Rough figures, taken from calculations and perturbed at random

As migration by the interstitial mechanism in CdTe (space group F-43m) (zinc-blende, charge -1) was studied in approximate r2SCAN, where its migration barrier for 3D diffusion equals 0.27 eV.
Within approximate HSE06, the Be–vacancy pair moving on the Ga sublattice in Ga$_{2}$O$_{3}$ (space group C2/m) (β-phase, q=-4) (remark: The guest and the vacancy have formal charges of one sign, so they may repel, and be kept together only by the definition) is found to have a migration energy (E$_{m}$) parallel to [0 0 1] of 1.2 eV.
Na interstitial migration in InP (space group F$\bar{4}$3m) (zinc-blende, q=+1) was studied in approximate HSE06, where its migration barrier for 3D diffusion equals 1.11 eV.
Within approximate r2SCAN, the Zn–vacancy pair moving on the Ni sublattice in NiSi (space group Pnma) (orthorhombic) is found to have a migration energy (E$_{m}$) parallel to [0 1 0] of 2.09 eV.
Within approximate r2SCAN, Ti migration by the interstitial mechanism in InGaAs2 (space group P-4m2) (ordered zinc-blende, charge +2, unpaired electrons: 2) is found to have a migration energy in the (0 0 1) plane of 0.57 eV.
As interstitial migration in BN (space group F$\bar{4}$3m) (zinc-blende, q=+5) was studied in approximate r2SCAN (remark: In r2SCAN a form with the displaced host atom further from the guest, or the host further rearranged, lies up to 1.0 eV below the lowest compact form), where its migration barrier for 3D diffusion equals 7.29 eV.
Within approximate r2SCAN, Ti migration by the interstitial mechanism in C (space group Fd-3m) (diamond-cubic, charge 0) is found to have a migration barrier for 3D diffusion of 1.84 eV.
The B–vacancy pair moving on the C sublattice in SiC (space group P6$_{3}$mc) (4H, q=+1) was studied in approximate HSE06, where its migration energy in the (0 0 1) plane equals 5.29 eV.